{"formula": "ordered CaSiSb1.5P0.5", "sg": "C2/m", "xc": "ML-DFT (r2SCAN)", "effective mass of electrons [m_0]": 0.34}
{"formula": "K3Ni3FeO8", "sg": "C2/c", "xc": "ML-r2SCAN+U", "effective mass of electrons [m_0]": 3.1}
{"formula": "Al4FeLiO8", "sg": "F-43m", "xc": "ML-r2SCAN+U+rVV10", "effective mass of electrons [m_0]": 16.3}
{"formula": "Ti3Cu6Li2GeO12", "sg": "P-1", "xc": "ML-r2SCAN+U", "effective mass of electrons [m_0]": 1.98}
{"formula": "CuAgF4", "sg": "I4/mcm", "xc": "ML-DFT (r2SCAN)", "effective mass of electrons [m_0]": 2.57}
{"formula": "Fe4Y2Ba3Ge4O20", "sg": "C2", "xc": "ML-r2SCAN+U", "effective mass of electrons [m_0]": 19.3}
{"formula": "IrCoAcO6", "sg": "P312", "xc": "ML-r2SCAN+U", "effective mass of electrons [m_0]": 4.8}
{"formula": "Mn(HSO4)2·H2O", "sg": "P21/c", "xc": "ML-r2SCAN+U+rVV10", "effective mass of electrons [m_0]": 0.54}
{"formula": "Ga8Ra3Ba3O18", "sg": "P-1", "xc": "ML-DFT (r2SCAN)", "effective mass of electrons [m_0]": 0.37}
{"formula": "Lu2SSe2", "sg": "Imma", "xc": "ML-DFT (r2SCAN)", "effective mass of electrons [m_0]": 0.40}
{"formula": "Ba6TeSe2S3", "sg": "C2/m", "xc": "ML-r2SCAN+rVV10", "effective mass of electrons [m_0]": 0.44}
{"formula": "IrMoLaS6", "sg": "Cc", "xc": "ML-DFT (r2SCAN)", "effective mass of electrons [m_0]": 2.50}
{"formula": "K2H2P2O6·2H2O", "sg": "P21/c", "xc": "ML-DFT (r2SCAN)", "effective mass of electrons [m_0]": 0.87}
{"formula": "Ti9SiO20", "sg": "C2/m", "xc": "ML-DFT (r2SCAN)", "effective mass of electrons [m_0]": 1.91}
{"formula": "Mg2Zn2Cd3S3O4", "sg": "Cmcm", "xc": "ML-r2SCAN, without spin-orbit coupling, over all directions", "effective mass of electrons [m_0]": 0.233}
{"formula": "tetragonal double perovskite GaSr2SbO6", "xc": "ML-r2SCAN+U", "effective mass of electrons [m_0]": 0.29}